Estimates, from a fitted model

# ML-estimated highest Raman-active frequency [cm⁻¹]; ML-estimated formation enthalpy [eV/atom]; ML-estimated volume per atom [Å^3]; ML-estimated thermal conductivity [W/mK]
Li3PH12O10 = 3211 -1.53 8.77 1.23
Ag0.2Na0.8InI4O12 = 819 -0.66 15.43 1.10
Ba0.97Sr0.03Fe1.79Se3 = 288 -1.07 25.3 1.44
Be2La2Te5 = 429 -1.20 27.7 1.16
Na3SbO8 = 840 -1.20 12.42 2.42
Li7TaN4 = 823 -0.89 9.77 3.87
K2PdN2 = 1064 -0.20 19.81 3.23
Li3Y2F9 = 496 -3.93 11.39 3.87
Yb(FeIn3)4 = 230 -0.10 20.7 7.1
Ni1.01Co1.99Fe0.06Sn0.01Bi0.01S3.92 = 382 -0.52 14.84 4.89
Ir0.2Cr0.8O2 (P4_2/mnm) = 776 -1.81 9.79 11.4
Ta2O2I3 = 629 -1.54 24.5 2.05
Eu1.48H1.52S4 (Pbam) = 1341 -1.19 19.19 1.87
Na2CuTe2 (Immm) = 199 -0.67 26.9 0.89
Tl3V2Cl9 = 365 -1.36 25.9 0.73
SeF4 (P2_12_12_1) = 750 -1.70 15.61 1.28
Sr3CaV2O9 = 898 -3.09 14.60 2.34
AlTlS2 = 506 -1.02 24.1 1.05
Ga0.02Si0.98 = 519 -0.03 20.4 42.1
TlNiF3 = 417 -2.09 13.78 2.47
Gd4Si3O12 = 968 -3.62 12.41 3.03
NdNi2P2 = 378 -1.04 14.61 20.8
In(OH)3 = 3430 -1.35 8.93 3.85
Cs0.01Rb0.99BrF6 = 564 -1.48 16.32 0.84
GdAl3Nd4O12 = 752 -3.73 11.73 3.18
Rb2PtN2 = 1079 -0.21 23.3 2.38
Fe3SiO = 563 -0.73 10.88 8.3
Rh3Al = 297 -0.52 13.70 28.8
AgSe4Au (P2/c) = 231 -0.08 23.1 1.07
RbCdC0.99V0.01O3F (P-6m2) = 1446 -1.94 14.98 1.79
Na4Sr2Cd5P6 = 268 -0.62 23.0 1.73
CuEu3O10 = 791 -2.01 12.96 3.25